Machine-learning estimates, not calculations

ferroelectric orthorhombic HfO2, Li at a Hf site paired with a Ti atom occupying a Hf site by ML-HSE06 -> complex binding energy, Li_Hf(-3) + Ti_Hf(-2) → Li_Hf–Ti_Hf(-5) -0.84 eV